Estimates for ideal, clean interfaces

cubic AuZn(110) deposited on tetragonal NbGa3(001) | surrogate r²SCAN+rVV10 | work of separation per unit area: 2.65 J/m²
orthorhombic NiB(010) deposited on cubic Xe(110) | surrogate r²SCAN+rVV10 (remark: this method failed a lab check: work of separation) | work of separation per unit area: 0.2 J/m²
hexagonal NbN(10-11) deposited on monoclinic Ni3Sn4(20-1) | surrogate r²SCAN+rVV10 | work of separation per unit area: 2.92 J/m²
cubic TmTl(100) deposited on cubic Al(111) | surrogate r²SCAN+rVV10 | work of separation per unit area: 2.27 J/m²
monoclinic NbSe3(001) deposited on hexagonal Pt2Ge(10-10) | surrogate r²SCAN+rVV10 | work of separation per unit area: 1.16 J/m²
cubic FeSi(110) deposited on cubic SrS(100) | surrogate r²SCAN+rVV10 | work of separation per unit area: 0.82 J/m²
Cmcm ZrSi(111) on R3m NiS(11-20) | surrogate r²SCAN+rVV10 | work of separation per unit area: 2.07 J/m²
tetragonal TiH2(101) deposited on monoclinic Pt6Si5(001) | surrogate r²SCAN+rVV10 | work of separation per unit area: 2.39 J/m²
Fm-3m Ir(110) on P4/mmm FePt(101) | surrogate r²SCAN+rVV10 | work of separation per unit area: 4.12 J/m²
cubic Pd(111) deposited on SiO2(100) (I-42d) | surrogate r²SCAN+rVV10 (remark: this method failed a lab check: work of separation) | work of separation per unit area: 1.77 J/m²
trigonal Mg3Sb2(10-11) deposited on hexagonal SrAgP(10-10) | surrogate r²SCAN+rVV10 | work of separation per unit area: 0.91 J/m²
cubic Ti3InN(100) deposited on cubic ZnGa2O4(100) | surrogate r²SCAN+rVV10 (remark: this method failed a lab check: work of separation) | work of separation per unit area: 3.97 J/m²